crystal & space group & theory & result \\
\hline
X1 phase Y$_{2}$SiO$_{5}$ & - & ML-PBEsol & incompressibility 131 GPa \\
ScPt/CdZnTe$_{2}$(110) interface & - & ML-r2SCAN & interface energy per unit area 0.29 J/m^2 \\
ordered In$_{0.0625}$Ga$_{0.9375}$N & R$\bar{3}$m & ML-r2SCAN & r2SCAN-calculated ε$_{inf}$ 6.03 \\
CrAgGa$_{2}$ & P4/mmm & ML-r2SCAN & modulus of rigidity (G) 39.4 GPa \\